Estimated by a model fitted to DFT

hexagonal Sr(10-11)/orthorhombic GeSe(100) interface by estimated r2SCAN+rVV10 (remark: this method failed a lab check: work of separation) => work of separation 1.3 J/m²
hexagonal Zr(0001)/cubic AlP(110) interface by estimated r2SCAN+rVV10 (remark: this method failed a lab check: work of separation) => work of separation 2.6 J/m²
orthorhombic CsS(101)/M'-type GdTaO4(001) interface by estimated r2SCAN+rVV10 => work of separation 0.3 J/m²
hexagonal Zr(0001)/tetragonal Sr3Ti2O7(001) interface by estimated r2SCAN+rVV10 (remark: this method failed a lab check: work of separation) => work of separation 1.6 J/m²
hexagonal Zr5Al3C(10-11)/rhombohedral RbNdS2(10-14) interface by estimated r2SCAN+rVV10 (remark: this method failed a lab check: work of separation) => work of separation 1.2 J/m²
hexagonal Re(10-10)/monoclinic La2SiO5(100) interface by estimated r2SCAN+rVV10 (remark: this method failed a lab check: work of separation) => work of separation 1.4 J/m²
cubic ZnAl2O4(111)/rhombohedral MoS2(0001) interface by estimated r2SCAN+rVV10 => work of separation 1 J/m²
cubic LaRh2(110)/cubic Si(110) interface by estimated r2SCAN+rVV10 (remark: this method failed a lab check: work of separation) => work of separation 3.7 J/m²
Ta-terminated Ta2N(10−11)/Rh(001) interface by estimated r2SCAN+rVV10 (remark: this method has passed no lab check, and failed one on pairs that react) => work of separation 6 J/m²
polar orthorhombic hafnia-type ZrO2(210)/Fe(110) interface by estimated r2SCAN+rVV10 (remark: this method failed a lab check: a work of adhesion's change between two substrates) => work of separation 1.4 J/m²
Pnnm CrB4(100) on Cmc21 Gd3GaO6(110) by estimated r2SCAN+rVV10 (remark: this method failed a lab check: work of separation) => work of separation 2.3 J/m²
cubic NbO(100)/inverse perovskite Ti3AlN(100) interface by estimated r2SCAN+rVV10 => work of separation 4.6 J/m²
M-fergusonite PrNbO4(22-1)/tetragonal K2PdCl4(100) interface by estimated r2SCAN+rVV10 => work of separation 0.5 J/m²
tetragonal Ti2N(110)/tetragonal Nb3Si2(110) interface by estimated r2SCAN+rVV10 => work of separation 4.6 J/m²
cubic VN(100)/tetragonal HfH2(101) interface by estimated r2SCAN+rVV10 => work of separation 2.5 J/m²
cubic MgAu(111)/cubic HfN(100) interface by estimated r2SCAN+rVV10 => work of separation 1.7 J/m²
orthorhombic Nb2B3(010)/trigonal Ta2C(0001) interface by estimated r2SCAN+rVV10 => work of separation 4.7 J/m²
cubic ScPd3(111)/cubic SrTl(100) interface by estimated r2SCAN+rVV10 => work of separation 2.2 J/m²
CsCl-type ErMg(111)/cubic NaCl(100) interface by estimated r2SCAN+rVV10 (remark: this method failed a lab check: work of separation) => work of separation 0.5 J/m²
CsCl-type ErMg(110)/cubic MgPd(110) interface by estimated r2SCAN+rVV10 => work of separation 2.4 J/m²
cubic ScAl3(110)/tetragonal Li2CN2(101) interface by estimated r2SCAN+rVV10 (remark: this method failed a lab check: work of separation) => work of separation 0.6 J/m²
cubic InSb(100)/cubic SrSe(100) interface by estimated r2SCAN+rVV10 => work of separation 0.6 J/m²
tetragonal TaAs(001)/tetragonal FePt(001) interface by estimated r2SCAN+rVV10 => work of separation 4.9 J/m²
Immm LiC(112) on Fm-3m Li2Te(111) by estimated r2SCAN+rVV10 => work of separation 0.6 J/m²
Cmcm InBr(010) on Pnma BiF3(010) by estimated r2SCAN+rVV10 => work of separation 0.3 J/m²
tetragonal ZrSiS(001)/rutile-type RuO2(110) interface by estimated r2SCAN+rVV10 => work of separation 0.7 J/m²
fcc Cu(110)/cubic LaAlO3(110) interface by estimated r2SCAN+rVV10 (remark: this method failed a lab check: work of separation) => work of separation 1.2 J/m²
I4/mmm OsAl2(001) on R-3m KPrS2(10-14) by estimated r2SCAN+rVV10 => work of separation 0.8 J/m²
B2 TlCl(110)/orthorhombic AlGaN2(100) [wurtzite (11-20)] interface by estimated r2SCAN+rVV10 => work of separation 0.6 J/m²
P21/m MoTe2(001) on I41/amd ScVO4(100) by estimated r2SCAN+rVV10 (remark: this method failed a lab check: work of separation) => work of separation 0.4 J/m²
I-42d AgAlTe2(110) on P63mc CdSe(11-20) by estimated r2SCAN+rVV10 => work of separation 0.3 J/m²
R-3m PtCoO2(01-12) on Pmn21 Cu3PSe4(010) by estimated r2SCAN+rVV10 (remark: this method failed a lab check: work of separation) => work of separation 1.2 J/m²